Surrogate-model predictions for known or invented materials (not calculations).

orthorhombic CaInAc3O7 (space group Cmme)
functional: ML-HSE06
estimated band gap: 4.01 eV